Estimates for ideal, clean interfaces

With ML-estimated r2SCAN+rVV10, we obtain for P-3m1 PtTe2(0001) on Pm-3m NbRh3(110) a work of separation of 2.21 J/m².
With ML-estimated r2SCAN+rVV10, we obtain for the Cu<sub>2</sub>CdSnS<sub>4</sub> (001)/SrTiO<sub>3</sub> (100) interface a work of separation of 0.83 J/m².
Calculations on the CrSb (10-10)/Mg (0001) interface with ML-estimated r2SCAN+rVV10 yield a work of separation of 1.38 J/m².
With ML-estimated r2SCAN+rVV10, we obtain for the Co<sub>2</sub>FeSi (110)/CdTe (100) interface (remark: this method failed a lab check: work of separation) a work of separation of 1.41 J/m².
With ML-estimated r2SCAN+rVV10, we obtain for the Na (110)/HfB<sub>12</sub> (110) interface a work of separation of 1.97 J/m².
With ML-estimated r2SCAN+rVV10, we obtain for Pnma Ir3Si4(100) on Cmcm CaAg(111) a work of separation of 2.38 J/m².
Calculations on Ga(010) on YPO4(100) (zircon structure) with ML-estimated r2SCAN+rVV10 (remark: this method failed a lab check: a work of adhesion's change between two substrates) yield a work of separation of 0.42 J/m².
Calculations on Mg (0001) on Si-terminated Mo<sub>5</sub>Si<sub>3</sub> (110) with ML-estimated r2SCAN+rVV10 (remark: this method has passed no lab check, and failed one on pairs that react) yield a work of separation of 1.75 J/m².
Calculations on the Sr<sub>3</sub>SiO (010)/Y<sub>3</sub>TaO<sub>7</sub> (010) interface with ML-estimated r2SCAN+rVV10 yield a work of separation of 1.3 J/m².
Calculations on the Pt<sub>2</sub>Ge<sub>3</sub> (001)/MgI<sub>2</sub> (0001) interface with ML-estimated r2SCAN+rVV10 (remark: this method failed a lab check: work of separation) yield a work of separation of 0.26 J/m².
Calculations on the NbB (111)/TiSi<sub>2</sub> (010) (Cmcm) interface with ML-estimated r2SCAN+rVV10 yield a work of separation of 4.45 J/m².
Calculations on the Na (111)/GaSe (0001) (P6<sub>3</sub>/mmc) interface with ML-estimated r2SCAN+rVV10 (remark: this method failed a lab check: work of separation) yield a work of separation of 0.45 J/m².
With ML-estimated r2SCAN+rVV10, we obtain for the FeSe<sub>2</sub> (101)/HgF<sub>2</sub> (110) interface a work of separation of 1.14 J/m².
Calculations on the ThN (111)/YB<sub>12</sub> (111) interface with ML-estimated r2SCAN+rVV10 yield a work of separation of 4.93 J/m².
With ML-estimated r2SCAN+rVV10, we obtain for the ZrRu (100)/BPO<sub>4</sub> (100) interface (remark: this method failed a lab check: work of separation) a work of separation of 1.6 J/m².
With ML-estimated r2SCAN+rVV10, we obtain for the ε-GaSe (0001)/Tb<sub>2</sub>O<sub>2</sub>Te (101) interface a work of separation of 0.42 J/m².
Calculations on Pm-3n Nb3Sn(100) on Cmcm TiSi2(010) with ML-estimated r2SCAN+rVV10 yield a work of separation of 3.43 J/m².
Calculations on P31c Si3N4(10-10) on Ia-3 La2O3(110) with ML-estimated r2SCAN+rVV10 yield a work of separation of 2.59 J/m².
Calculations on the TaGe<sub>2</sub> (10-11)/Rh (110) interface with ML-estimated r2SCAN+rVV10 yield a work of separation of 4.69 J/m².
With ML-estimated r2SCAN+rVV10, we obtain for the Ru<sub>5</sub>Si<sub>3</sub> (110)/BaTe<sub>2</sub> (112) interface (remark: this method failed a lab check: work of separation) a work of separation of 1.97 J/m².
Calculations on the TmAu (111)/MoP (10-11) interface with ML-estimated r2SCAN+rVV10 yield a work of separation of 3.03 J/m².
With ML-estimated r2SCAN+rVV10, we obtain for the PdHg (110)/PdTe (10-10) interface a work of separation of 1.28 J/m².
Calculations on the Ag (111)/hexagonal CdS (0001)A interface with ML-estimated r2SCAN+rVV10 (remark: this method failed a lab check: work of separation) yield a work of separation of 0.92 J/m².
Calculations on Li (110) on TaSi<sub>2</sub> (0001) with ML-estimated r2SCAN+rVV10 (remark: this method has passed no lab check, and failed one on pairs that react) yield a work of separation of 2.12 J/m².
With ML-estimated r2SCAN+rVV10, we obtain for the Ir (100)/CaO (100) interface (remark: this method failed a lab check: work of separation) a work of separation of 1.19 J/m².
With ML-estimated r2SCAN+rVV10, we obtain for the DyH<sub>2</sub> (111)/TmIn<sub>3</sub> (100) interface a work of separation of 1.52 J/m².
Calculations on Pm-3m BaNbO3(100) on Pm-3m LuPd(110) with ML-estimated r2SCAN+rVV10 yield a work of separation of 1.82 J/m².
With ML-estimated r2SCAN+rVV10, we obtain for Im-3m V(100) on P6/mmm LaGa2(10-12) a work of separation of 3.5 J/m².
With ML-estimated r2SCAN+rVV10, we obtain for Fm-3m CoSi2(110) on Pm-3m TaIr3(100) a work of separation of 5.02 J/m².
With ML-estimated r2SCAN+rVV10, we obtain for the NbP (001)/Ta<sub>3</sub>Al<sub>2</sub>C (100) interface a work of separation of 4.29 J/m².
With ML-estimated r2SCAN+rVV10, we obtain for the TaRu (110)/Cs<sub>2</sub>P<sub>3</sub> (111) interface (remark: this method failed a lab check: work of separation) a work of separation of 1.89 J/m².
With ML-estimated r2SCAN+rVV10, we obtain for I41/a BaMoO4(101) on I4/mmm Rb2HgO2(110) a work of separation of 0.66 J/m².